ML estimates for possibly hypothetical materials (not simulated directly):

compound  theory  predicted band gap of Al0.8125Ga0.1875As [eV]
In0.1875Al0.625Ga0.1875As/Al0.8125Ga0.1875As on GaAs(001)  ML-HSE06 + SOC  1.97